Machine-learning estimates, not calculations

Crystal  Functional  Work of separation [J m-2]
monoclinic Sc2Si2O7 (010)/half-Heusler YNiSb (110) interface  ML-estimated r2SCAN+rVV10  1.59
bcc Mo (110)/monoclinic TaAs2 (10-1) interface  ML-estimated r2SCAN+rVV10  3.02